ML estimates for real and hypothetical materials (not first-principles results)

When Bi3Sc2Y3O12 (No. 1) is calculated with ML-DFT (r2SCAN), the zero-point vibrational energy is 55.6 meV per atom.
We ran ML-r²SCAN+rVV10 shifted to the HSE06 gap on C8H7NO2S (No. 14) and found that its n∞ is 1.82.
When Ni2Mg2Ge3 (No. 12) is calculated with ML-DFT (r2SCAN), the elastic tensor component C12 is 66 GPa.
We ran ML-DFT (r2SCAN) on Ba2ErAu3O6 (I4/mcm) and found that its electron effective mass me* along the c direction is 1.73 m_0.